Estimated by a model fitted to DFT

surrogate r2SCAN+rVV10 run on film of rhombohedral PtTe (0001) on hexagonal CdS (10-10) (remark: this method failed a lab check: work of separation) finished: ideal work of separation = 0.5 J/m2
surrogate r2SCAN+rVV10 run on film of cubic SrPd2 (111) on rhombohedral ScCl3 (0001) (remark: this method failed a lab check: work of separation) finished: ideal work of separation = 0.5 J/m2
surrogate r2SCAN+rVV10 run on film of tetragonal MoO2 (100) on cubic AgI (110) (remark: this method failed a lab check: work of separation) finished: ideal work of separation = 0.2 J/m2
surrogate r2SCAN+rVV10 run on Pa-3 PdAs2(110) on Pnnm PtGe2(010) finished: ideal work of separation = 1.9 J/m2
surrogate r2SCAN+rVV10 run on film of rhombohedral Pd20Te7 (11-20) on orthorhombic Al2TiO5 (011) (remark: this method failed a lab check: work of separation) finished: ideal work of separation = 0.5 J/m2
surrogate r2SCAN+rVV10 run on film of orthorhombic TiP2S6 (100) on cubic BaO (100) finished: ideal work of separation = 0.3 J/m2
surrogate r2SCAN+rVV10 run on film of rhombohedral BaGeF6 (01-12) on cubic C (100) finished: ideal work of separation = 0.7 J/m2
surrogate r2SCAN+rVV10 run on F-43m InP(100) on Cmcm Sr3Sn2O7(100) finished: ideal work of separation = 1 J/m2
surrogate r2SCAN+rVV10 run on Cd(0001) on B2O3(01−11) (trigonal boria structure) (remark: this method failed a lab check: a work of adhesion's change between two substrates) finished: ideal work of separation = 0.2 J/m2
surrogate r2SCAN+rVV10 run on film of tetragonal MnGa (001) on orthorhombic PdSi (011) finished: ideal work of separation = 3.1 J/m2
surrogate r2SCAN+rVV10 run on film of tetragonal Sr2TiO4 (110) on tetragonal NbBO4 (100) finished: ideal work of separation = 1.8 J/m2
surrogate r2SCAN+rVV10 run on film of cubic TbAs (100) on hexagonal BaAg5 (0001) finished: ideal work of separation = 1.4 J/m2
surrogate r2SCAN+rVV10 run on film of rhombohedral Y2C (10-14) on hexagonal PtSb (10-11) finished: ideal work of separation = 2.8 J/m2
surrogate r2SCAN+rVV10 run on film of cubic HoS (100) on cubic Ag (100) finished: ideal work of separation = 1.4 J/m2
surrogate r2SCAN+rVV10 run on film of orthorhombic Ni3B (001) on cubic Pt (111) finished: ideal work of separation = 4.7 J/m2
surrogate r2SCAN+rVV10 run on film of orthorhombic Ti2Se (100) on orthorhombic Ag2BaSnS4 (001) (remark: this method failed a lab check: work of separation) finished: ideal work of separation = 2.2 J/m2